Estimates from a network trained on simulations for known or invented materials (not calculations):

With ML-r2SCAN+rVV10, we obtain for the S_In–In_S double antisite in orthorhombic InAlP2S8 (space group P222, no. 16) (charge: 0) an energy to exchange two nearby atoms of 2.84 eV. Calculations on the Al_Pd–Pd_Al double antisite in monoclinic Pd8Cu2Al (space group C2/m, no. 12) (charge: 0) with ML-r²SCAN yield an energy to exchange two nearby atoms of 0.56 eV. Calculations on the As_Zn–Zn_As double antisite in monoclinic Sr3Zn2As4 (space group C2/m, no. 12) (charge: 0) with ML-r2SCAN+rVV10 yield an energy to exchange two nearby atoms of 2.62 eV. Calculations on the Co_P–P_Co double antisite in orthorhombic Sr2Co2SiPN (space group Amm2, no. 38) (charge: 0) with ML-r²SCAN yield an energy to exchange two nearby atoms of 2.81 eV.